ML-r²SCAN predicts that the (010) surface plane of Cu3TaO4 (Pnma) has an ionization energy of 5.09 eV. ML-HSE gives Ba4PoSe2S (Imma) an ε∞ of 5.01. ML-HSE06 on a learned potential's paths predicts that migration of the Cs interstitial in Cs4U3Mo3O20 (P1) (ion charge: 2, path: the easiest) has a migration energy barrier of 0.49 eV. ML-r²SCAN gives Nd2Ge2O7 (C2/c) (temperature: 300) a direction-averaged phonon thermal conductivity of the isotopically pure crystal at 300 K from the Boltzmann transport equation with r2SCAN of 2.54 W/mK. ML-r²SCAN+rVV10 gives the (110) surface plane of Ag3PS3 (C2/c) (from the bulk band edges) an ionization energy of 5.54 eV. ML-r²SCAN+rVV10 gives TlTcCl4 (P-1) (remark: without LO-TO splitting) a maximum zone-center phonon frequency (no LO-TO splitting) of 367 cm^-1. ML-r²SCAN gives Ba3CaTi8Al4N4 (R3m) an intraband plasma energy at the r2SCAN level of 2.02 eV. an ML model of a learned potential predicts that amorphous Sc76Si24 oxynitride with 10% N has a ρ_mass of 3.56 g/cm³. ML-r²SCAN gives La2Ru4GeP3 (P-4m2) a predicted band gap of 0.00 eV. ML-r²SCAN gives NbAg2Pt3 (P4/mmm) a predicted band gap of 0.00 eV. ML-r²SCAN+rVV10 predicts that glassy Al0.74Y0.16B0.1O0.47N0.68 (remark: a learned potential made the glass) has a Young's modulus of elasticity of 169 GPa. ML-r²SCAN+rVV10 predicts that the orthorhombic BaZnF4(010)/cubic Ge(100) interface (remark: this method failed a lab check) has a work of interfacial separation of 0.46 J/m2.